# Predictions of a model fitted to DFT for known or invented materials

With ML-HSE06, we obtain for the (101) surface plane of BaCaSi (space group Pnma) (from the bulk band edges) an IP of 2.53 eV.